Formula	Method	Remark	Refractive index at 633 nm
glassy GeInZnOx (Ge:In:Zn = 63:33:4)	ML-r2SCAN with HSE06's shift	a learned potential made the glass; this method failed a lab check	1.869